ML-r2SCAN shifted to the HSE06 gap predicts that GdRb3Sb2O6 in P-3m1 has an estimated blueshift of the absorption onset from the bandgap of 0.277 eV.
ML-r2SCAN+rVV10 predicts that H25C21BrN8 in P-1 has a minimum phonon thermal conductivity of 0.826 W/m·K.
ML-r2SCAN+U shifted to the HSE06 gap gives Pb2UF8 in I4/mmm a linear absorption coefficient (direct transitions, 589 nm) of 0.0 per μm.
ML-r2SCAN shifted to the HSE06 gap + SOC predicts that ZrSi2S6 in P-3m1 has a direct-transition absorption onset at α = 10 × 10⁴ cm⁻¹ of 2.80 eV.